According to ML-r2SCAN, the TaIr/c-BN(001) interface has an interfacial energy of 3.99 J m-2.
According to ML-r2SCAN, the NiGa/BAs(110) interface has an interfacial energy of 1.29 J m-2.